Surrogate-model predictions

Within ML-estimated r2SCAN+rVV10, Im-3m W(110) on Fm-3m LaH2(110) is found to have a work of interfacial separation of 1.9 J m-2.

cubic InAs(100) grown on tetragonal CdGeAs2(101) was studied in ML-estimated r2SCAN+rVV10, where its work of interfacial separation equals 1.2 J m-2.

Within ML-estimated r2SCAN+rVV10, P3121 BeF2(10-11) on Fm-3m PbTe(110) is found to have a work of interfacial separation of 0.6 J m-2.

orthorhombic Ru2Si(010) grown on bcc Cs(110) was studied in ML-estimated r2SCAN+rVV10, where its work of interfacial separation equals 1.2 J m-2.

P63/mmc AlTi4N3(0001) on Cmc21 Sr2Nb2O7(010) was studied in ML-estimated r2SCAN+rVV10 (remark: this method failed a lab check: work of separation), where its work of interfacial separation equals 2.7 J m-2.

Within ML-estimated r2SCAN+rVV10, cubic Rb2S(110) grown on cubic MgSe2(110) is found to have a work of interfacial separation of 0.7 J m-2.

tetragonal InGaAs2(112) [zincblende (110)] grown on orthorhombic RuAs2(010) was studied in ML-estimated r2SCAN+rVV10, where its work of interfacial separation equals 0.9 J m-2.

Pm-3m NbIr3(111) on I4/mmm K2HgO2(001) was studied in ML-estimated r2SCAN+rVV10 (remark: this method failed a lab check: work of separation), where its work of interfacial separation equals 0.6 J m-2.

Within ML-estimated r2SCAN+rVV10, Pm-3n Nb3Au(100) on Pm-3m VRh3(110) is found to have a work of interfacial separation of 5.3 J m-2.

Ce(111)/Pb-terminated PbTiO3(100) (tetragonal perovskite type) was studied in ML-estimated r2SCAN+rVV10 (remark: this method failed a lab check: a work of adhesion's change between two substrates), where its work of separation (WoS) equals 1.4 J m-2.

tetragonal CuAl2(101) grown on rhombohedral BaTiF6(11-20) was studied in ML-estimated r2SCAN+rVV10 (remark: this method failed a lab check: work of separation), where its work of interfacial separation equals 0.4 J m-2.

P63/mmc Ti(10-11) on R-3m Sr3P2O8(01-12) was studied in ML-estimated r2SCAN+rVV10 (remark: this method failed a lab check: work of separation), where its work of interfacial separation equals 1.5 J m-2.

hexagonal Ru(10-11) grown on monoclinic MoO2(010) was studied in ML-estimated r2SCAN+rVV10, where its work of interfacial separation equals 2.6 J m-2.

Within ML-estimated r2SCAN+rVV10, fcc Pt(100) grown on cubic TaIr3(110) is found to have a work of interfacial separation of 6.1 J m-2.

Within ML-estimated r2SCAN+rVV10, monoclinic TiO(20-1) grown on trigonal NiTe2(0001) is found to have a work of interfacial separation of 1.6 J m-2.

tetragonal Mo2B(001) grown on rhombohedral LaAlO3(01-12) was studied in ML-estimated r2SCAN+rVV10 (remark: this method failed a lab check: work of separation), where its work of interfacial separation equals 2.1 J m-2.

monoclinic Pd7Se2(001) grown on perovskite CaSnO3(010) was studied in ML-estimated r2SCAN+rVV10 (remark: this method failed a lab check: work of separation), where its work of interfacial separation equals 1.6 J m-2.

P42/n Hf3Ge(100) on P4/nmm BiOCl(001) was studied in ML-estimated r2SCAN+rVV10 (remark: this method failed a lab check: work of separation), where its work of interfacial separation equals 1.1 J m-2.

Within ML-estimated r2SCAN+rVV10, Mg(0001)/WSi2(110) (molybdenum disilicide type) (remark: this method has passed no lab check, and failed one on pairs that react) is found to have a work of separation (WoS) of 2.1 J m-2.

Within ML-estimated r2SCAN+rVV10, P63/mmc Ta2GaC(0001) on Pm-3m TmTl(110) is found to have a work of interfacial separation of 3.2 J m-2.

Within ML-estimated r2SCAN+rVV10, L12 ThRh3(110) grown on cubic ZnS(100) (remark: this method failed a lab check: work of separation) is found to have a work of interfacial separation of 2.2 J m-2.

Within ML-estimated r2SCAN+rVV10, rhombohedral KYS2(0001) grown on orthorhombic Ag2BaSnS4(010) is found to have a work of interfacial separation of 0.3 J m-2.

Within ML-estimated r2SCAN+rVV10, hexagonal Nb5N6(0001) grown on hexagonal BN(0001) (remark: this method failed a lab check: work of separation) is found to have a work of interfacial separation of 1 J m-2.

Within ML-estimated r2SCAN+rVV10, hexagonal Dy(10-10) grown on C15 YPt2(111) is found to have a work of interfacial separation of 3.5 J m-2.